Estimates, from a fitted model

For each compound: ML-estimated thermal conductivity [W m⁻¹ K⁻¹]; ML-estimated enthalpy of formation [eV/atom]
Ge<sub>0.18</sub>Si<sub>2.82</sub>Cl<sub>3.71</sub>O<sub>0.22</sub>: 1.35 -0.98
FeO<sub>3</sub>: 5.6 -0.80
In<sub>3</sub>AlK<sub>3</sub>P<sub>5</sub>: 1.97 -0.55
Hf<sub>3</sub>Se<sub>4</sub>Cl: 2.42 -1.53
cubic Zn<sub>2</sub>Te (Pn-3m, no. 224): 6.9 -0.27
MgNiSb: 59 -0.41
Co<sub>5</sub>Sm<sub>3</sub>Te<sub>12</sub>: 1.24 -0.71
Zn<sub>3</sub>Si<sub>2</sub>Se<sub>6</sub>: 2.58 -0.71
Rb<sub>1.2</sub>Cs<sub>0.8</sub>NaVF<sub>6</sub>: 1.21 -3.18
NiCd<sub>6</sub>S<sub>2</sub>: 10.4 -0.30
Al<sub>0.4</sub>In<sub>0.6</sub>As: 5.9 -0.41
CuCo<sub>0.78</sub>Sn<sub>1.22</sub>S<sub>4</sub>: 1.53 -0.54
orthorhombic GeSb<sub>4</sub>O<sub>7</sub> (Pmn2<sub>1</sub>, no. 31): 2.05 -1.51
CaNiBiS3F: 1.05 -1.39
Pt2ClF3: 4.21 -0.99
ZnGeAsP: 9.7 -0.25
Be<sub>2</sub>Mn: 31.4 -0.23
EuNaSi: 1.85 -0.45
B4As4Co: 26.6 -0.11
CdTi<sub>4</sub>Ba<sub>6</sub>S<sub>15</sub>: 0.51 -1.88
Be<sub>0.21</sub>Cd<sub>0.79</sub>Te: 1.84 -0.47
CeSBiTe<sub>2</sub>: 0.58 -1.10
AlCuN4: 7.7 0.02
Ti<sub>0.98</sub>Ru<sub>0.02</sub>CoSb: 19.9 -0.65
LiSr<sub>0.32</sub>Nb<sub>1.68</sub>Ge<sub>3</sub>: 7.0 -0.46
Cu<sub>4</sub>LiSe<sub>3</sub>: 3.85 -0.41
Tl3As7S12: 0.98 -0.25
tetragonal Ga<sub>0.62</sub>Ge<sub>0.385</sub>Tl<sub>0.4875</sub>Cu<sub>0.1625</sub>S<sub>2</sub> (I-42d, no. 122): 0.79 -0.66
Al<sub>0.84</sub>B<sub>0.16</sub>N: 10.1 -1.53
P<sub>2</sub>FeSe<sub>6</sub>: 3.79 -0.25
V2ZnGa2PdS10: 2.12 -0.84
Mn3Si2Se6: 3.07 -0.71